# Surrogate-model predictions for known or invented materials

* LaY<sub>2</sub>Cu<sub>4</sub>Ga<sub>2</sub> (space group C2/m): ML-r²SCAN atomic volume 19.3 Å3/atom
* NaGd<sub>4</sub>CuN<sub>8</sub> (space group Cmmm): ML-r²SCAN atomic volume 13.5 Å3/atom